Rough figures, taken from calculations and perturbed at random.

For Te incorporated on the As sublattice at the Al0.25Ga0.75As-on-GaAs(001) interface (0.78 x 10^14 cm^-2), the segregation energy E_seg from the Al0.25Ga0.75As interior expected from approximate DFT-r2SCAN is -0.1 eV.
The approximate DFT-r2SCAN prediction for the E_seg at the most stable site of mercury in copper at 650 K is about -0.66 eV.
The short answer is that the approximate DFT-r2SCAN metastable triple acceptor level (3−/2−) above Ev for Hf-site Sr adjacent to Hf-site Ba in monoclinic hafnium dioxide is 1.09 eV.
For the diffusion activation energy Q of vacancy-mediated W diffusion on the Ta sublattice in bcc tantalum metal (Im-3m, cubic), approximate DFT-r2SCAN yields 4.8 eV.
Note on vacancy-mediated Ni diffusion on the Mo sublattice in Mo (molybdenum): max. ETS over solute jumps with approximate DFT-r2SCAN is 0.78 eV.
The approximate DFT-r2SCAN interface segregation energy E_seg with respect to bulk Si for lead substituted for germanium or silicon at the interface of Si0.5Ge0.5 grown on Si(001) (1.69 x 10^14 cm^-2) (remark: the alloy is an ordered stand-in) is about -0.01 eV.
System: B on Si's site next to Hf on Si's site in beta-Si3N4 (P63/m) (remark: some electrons of B_Si–Hf_Si(-3) may be the host's own; some electrons of Hf_Si(-2) may be the host's own); functional: approximate DFT-r2SCAN; binding energy (positive means attraction) for B(Si)′ + Hf(Si)′′ -> (B(Si)-Hf(Si))′′′: about -0.83 eV.
The approximate DFT-HSE06 value of the binding energy (positive means attraction) for neutral defects for Cu on Ga's site next to Se on As's site in zinc-blende GaAs (F-43m) is about 1.8 eV.
Approximate DFT-HSE06 acceptor level (−/0) above Ev for Al-site Ga adjacent to O-site C in α-aluminium oxide (R-3c, rhombohedral): 3.6 eV.
Note that the approximate DFT-HSE06 migration barrier for 3D diffusion for Ni(i) diffusion in InP (indium(III) phosphide) (q=0) is about 1.2 eV.
The approximate DFT-HSE06 data give the binding energy (positive means attraction) for neutral defects for In-site Hf adjacent to a Ga-on-Zn antisite defect in InGaZnO4 (IGZO) (P2/m, monoclinic, alloy in an ordered configuration) as about 0.05 eV.
Within the approximate DFT-HSE06 approximation, the ΔE for solute transfer (bulk GaN → bulk AlN) for As in place of N at the interface of AlN on GaN(0001) (2.85×10¹⁴ per cm²) takes the value about 1.43 eV.
If you need the metastable transition level (5−/4−) below Ec for a missing Hf atom adjacent to O-site F in hafnon (hafnium orthosilicate) (remark: F_O–v_Hf(-5) has rearranged away from the named sites; the host may rearrange around F_O–v_Hf(-5); F_O–v_Hf(-5) may not be converged), approximate DFT-HSE06 gives 1.32 eV.
For Ru(i) diffusion in ZnSe (zinc(II) selenide) (q=+2) (remark: The program warned of excitonic_instability at the lowest form or on the highest hop, so an electronic state may not be the lowest; At the highest saddle the closed shell isn't the lowest electronic state; If the spin changes on the way, to 2 unpaired electrons, the barrier in r2SCAN in the smaller cell could be as low as 1.50 eV; If the spin changes on the way, to 4 unpaired electrons, the barrier in r2SCAN could be as low as 1.34 eV), approximate DFT-HSE06 gives the migration barrier for 3D diffusion as 2.08 eV.
